Values estimated by a neural network for known or invented materials (not simulated directly).

A (001)-oriented surface of YGaSn (space group Pnma) was studied in ML-r2SCAN meta-GGA, where its surface energy equals 0.80 J/m².